| crystal | symmetry | method | estimated energy band gap [eV] |
|---|---|---|---|
| HfMnZn2 | I4/mmm | ML-DFT-PBEsol | 0.00 |
| TiAl13CoAs2 | Pmn2_1 | ML-DFT-r2SCAN | 0.00 |